Surrogate-model predictions

Q: What does estimated HSE06 give for a Ta atom occupying a Hf site next to W at a Hf site in monoclinic HfO2 (remark: shallow levels aren't counted)?
A: The transition level above valence band (0/-1) is 4.85 eV.

Q: What does ML-estimated HSE06 give for the nearest-neighbour pair of an extra Cr atom between lattice sites and the Be_Si substitutional defect in 3C-SiC?
A: The energy lowering upon pairing, Be_Si(-1) + Cr_i(+1) → Be_Si–Cr_i(0) is 3.19 eV.

Q: What does surrogate HSE06 give for Ga at a site normally held by Al directly beside the Mn_Al substitutional defect in θ-Al2O3 (remark: shallow levels aren't counted)?
A: The location of ε(+2/+1) above the valence band edge is 0.55 eV.

Task: estimate the ML-r2SCAN result for Na(In) diffusing via V(In), q = -5 in In2O3 (Ia-3) (bixbyite).
Answer: migration barrier 1.95 eV

Task: estimate the surrogate HSE06 result for a nearest-neighbor pair of interstitial Li and Mn substituting for Ga in beta-Ga2O3 (C2/m).
Answer: pair binding energy (Mn_Ga(0) + Li_i(+1) → Mn_Ga–Li_i(+1)) 0.11 eV

Q: What does ML-estimated HSE06 give for P on Ga's site next to interstitial Li in wurtzite GaN?
A: The association energy for P_Ga(0) + Li_i(+1) → P_Ga–Li_i(+1) is 0.58 eV.

Q: What does estimated DFT-HSE06 give for the vanadium interstitial adjacent to an antimony substitutional in diamond cubic silicon (remark: shallow levels aren't counted)?
A: The (+/0) donor level above the valence band is 0.95 eV.

Q: What does ML-predicted HSE06 give for interstitial Li next to interstitial Si in zircon-type ZrSiO4 (remark: shallow levels aren't counted)?
A: The +5/+3 thermodynamic level (from VBM) is 3.23 eV.

Task: estimate the surrogate HSE06 result for a nearest-neighbor pair of a vacancy on the Zn site and Mo substituting for Zn in wurtzite ZnO (remark: shallow levels aren't counted).
Answer: +2/+1 level relative to the VBM 0.47 eV

Q: What does ML-estimated HSE06 give for Li substituting for Si next to a Sc_Si substitution in β-Si3N4 (remark: shallow levels aren't counted)?
A: The location of ε(-3/-4) above the valence band edge is 3.41 eV.

Q: What does estimated r2SCAN give for the 0 state of Ge-site Sn with an adjacent Ge vacancy in Ge (Fd-3m) (diamond-cubic)?
A: The diffusion barrier is 1.07 eV.

Q: What does ML-predicted DFT-r2SCAN give for vanadium hopping between interstitial positions in monoclinic ZrO2 (+2 charge state)?
A: The migration barrier is 2.75 eV.